Estimated by a model fitted to DFT

We ran estimated r2SCAN+rVV10 on cubic ScPt(110) covered by hexagonal HfB2(10-11) and found that its work of separation W_sep is 2.9 J m-2.
We ran estimated r2SCAN+rVV10 on R-3c Al2O3(01-12) on I41/a ZrGeO4(001) and found that its work of separation W_sep is 2.9 J m-2.
When body-centered cubic Li(110) covered by rhombohedral PdCoO2(01-12) is calculated with estimated r2SCAN+rVV10, the work of separation W_sep is 2.6 J m-2.
We ran estimated r2SCAN+rVV10 on Cmcm BaPd(010) on C2/c LuNbO4(110) (remark: this method failed a lab check: work of separation) and found that its work of separation W_sep is 1.1 J m-2.
When P6222 TaGe2(10-10) on P-4m2 AlInAs2(112) [zincblende (110)] is calculated with estimated r2SCAN+rVV10 (remark: this method failed a lab check: work of separation), the work of separation W_sep is 1.5 J m-2.
We ran estimated r2SCAN+rVV10 on cubic CaS(100) covered by cubic RbH(100) and found that its work of separation W_sep is 0.6 J m-2.
We ran estimated r2SCAN+rVV10 on rutile-type RuO2(110) covered by cubic LaNi2(100) and found that its work of separation W_sep is 3.8 J m-2.
We ran estimated r2SCAN+rVV10 on cubic ScAl3(111) covered by L12 ThRh3(100) and found that its work of separation W_sep is 4.9 J m-2.
When orthorhombic ScGe2(010) covered by tetragonal Hf5Te4(110) is calculated with estimated r2SCAN+rVV10, the work of separation W_sep is 1.5 J m-2.
When hexagonal LiO(10-10) covered by cubic ZnSe(110) is calculated with estimated r2SCAN+rVV10, the work of separation W_sep is 0.2 J m-2.
When Al3Sc(111) on MoO3(100) (molybdite structure) is calculated with estimated r2SCAN+rVV10 (remark: this method failed a lab check: a work of adhesion's change between two substrates), the work of separation W_sep is 2.7 J m-2.
We ran estimated r2SCAN+rVV10 on cubic PbSe(100) covered by cubic AcH2(111) (remark: this method failed a lab check: work of separation) and found that its work of separation W_sep is 1.2 J m-2.